| Formula | Method | Remark | Mass density (ρ) [g/cm^3] |
|---|---|---|---|
| glassy Bi0.49Hf0.4Zr0.11O1.15N0.4 | ML-r2SCAN+rVV10 | a learned potential made the glass | 8.7 |
| glassy As75P25 | ML-r2SCAN+rVV10 | a learned potential made the glass | 4.3 |
| amorphous B49W26Ti14Ge11 oxide | ML-r2SCAN+rVV10 | a learned potential made the glass | 3.7 |
| glassy S46Te39Ge12Si3 | ML-r2SCAN+rVV10 | a learned potential made the glass | 4.0 |
| glassy Se56S26Ge18 | ML-r2SCAN+rVV10 | a learned potential made the glass | 3.6 |
| glassy SiO2–Al2O3–Na2O–B2O3 (67.5 mol% SiO2, 15.2 mol% Al2O3, 13.2 mol% Na2O, 4 mol% B2O3) | ML-r2SCAN+rVV10 | a learned potential made the glass | 2.3 |
| amorphous Hf47Zr35Y18 oxide | ML-r2SCAN+rVV10 | a learned potential made the glass | 7.3 |
| glassy Nb2O5–Ga2O3–ZrO2 (42.3 mol% Nb2O5, 20.3 mol% Ga2O3, 37.4 mol% ZrO2) | ML-r2SCAN+rVV10 | a learned potential made the glass | 4.8 |
| amorphous In59Si27Zr14 oxide | ML-r2SCAN+rVV10 | a learned potential made the glass | 5.5 |
| glassy Al2O3-TiO2-HfO2 (molar ratio 66.7:23.3:10) | ML-r2SCAN+rVV10 | a learned potential made the glass | 3.8 |
| glassy S47Ge45Ta8 | ML-r2SCAN+rVV10 | a learned potential made the glass | 4.1 |
| glassy Hf0.43Al0.33Mg0.24O0.64N0.64 | ML-r2SCAN+rVV10 | a learned potential made the glass | 6.6 |
| glassy Y2O3-SiO2 (molar ratio 65.3:34.7) | ML-r2SCAN+rVV10 | a learned potential made the glass | 4.7 |
| melt-quenched amorphous Ba75Mo25 | ML-DFT-r2SCAN | a learned potential made the glass | 4.8 |
| glassy In2O3–Y2O3–SiO2–La2O3 (31.2 mol% In2O3, 25.6 mol% Y2O3, 40 mol% SiO2, 3.2 mol% La2O3) | ML-r2SCAN+rVV10 | a learned potential made the glass | 5.3 |
| amorphous As27Ge6Te67 | ML-r2SCAN+rVV10 | a learned potential made the glass | 5.4 |
| melt-quenched amorphous W52Fe36Ni12 | ML-DFT-r2SCAN | a learned potential made the glass | 14.8 |
| amorphous Al33Sn26Ga27Zn14 oxide | ML-r2SCAN+rVV10 | a learned potential made the glass | 5.1 |
| glassy B0.79Y0.21O0.57N0.62 | ML-r2SCAN+rVV10 | a learned potential made the glass | 3.1 |
| glassy Al2O3–SiO2–Nb2O5–Ga2O3 (46.3 mol% Al2O3, 37.4 mol% SiO2, 8.9 mol% Nb2O5, 7.3 mol% Ga2O3) | ML-r2SCAN+rVV10 | a learned potential made the glass | 3.3 |
| glassy Hf0.8Zr0.15Al0.05O0.79N0.79 | ML-r2SCAN+rVV10 | a learned potential made the glass | 9.2 |
| glassy Si0.86Ca0.14O1.42N0.29 | ML-r2SCAN+rVV10 | a learned potential made the glass | 2.5 |
| glassy Te49Ge33As18 | ML-r2SCAN+rVV10 | a learned potential made the glass | 5.3 |
| glassy B2O3-Al2O3 (molar ratio 64:36) | ML-r2SCAN+rVV10 | a learned potential made the glass | 2.3 |